rhombohedral Pt2RbS3 (R-3m), S vacancy defect (VS), in the growth environment that most promotes this defect by ML-r2SCAN+rVV10 with HSE06 band edges (remark: further charges may be stable) -> formation energy with Fermi level in mid gap 1.8 eV
Y3BiO6 (R-3) by ML-r2SCAN0 (remark: without LO-TO splitting) -> top optical phonon 609 cm-1
Co3Al (Pmmn) by ML-r2SCAN meta-GGA -> bulk modulus 184 GPa
In0.9375Al0.0625As0.375P0.625/In0.625Al0.375As on InP(001) by ML-HSE06 + spin-orbit coupling (remark: this method failed a lab check) -> hole barrier from the first layer into the second -0.1 eV
BiAlTeO6 (P-6c2) by ML-r2SCAN meta-GGA -> hole mass 0.7 m_e
orthorhombic In4La3(001) (Immm) by ML-r2SCAN meta-GGA -> surface energy 0.6 J/m2
monoclinic C3H9Br3Ir2 (P21/c) by ML-r2SCAN+rVV10 -> hole mass 8 m_e
crystalline TiMoC2 gate electrode on amorphous Al2O3, with 2 interfacial O atoms per nm² by ML-r2SCAN meta-GGA (remark: a learned potential made the glass; this method failed a lab check) -> effective work function 4.9 eV
orthorhombic K6HBr3Cl2 (P212121) by ML-r2SCAN meta-GGA -> electronic permittivity by r2SCAN 2.4
Na14LaTcSi4O20 (I-4), (120) surface by ML-r2SCAN meta-GGA -> ionization energy 3.5 eV
triclinic ZnBaSiO4 (P-1) by ML-r2SCAN meta-GGA -> predicted band gap 4.2 eV
monoclinic RhFe4Zn3Zr4S12 (P2) by ML-r2SCAN meta-GGA -> predicted band gap 0.0 eV
monoclinic VLaSr2O6(10-2) (P21/c) by ML-r2SCAN meta-GGA -> ionization energy 4.9 eV
TlSmS4 (P4/nbm), (001) surface by ML-r2SCAN+rVV10 (remark: 4f levels left out) -> ionization energy 4.2 eV
hexagonal Zr3ZnSc6 (P-6) by ML-r2SCAN meta-GGA -> predicted band gap 0.0 eV
1L-MoSSe (S side down)/Al(100) interface by ML-r2SCAN+rVV10 -> unrelaxed work of separation 0.5 J/m²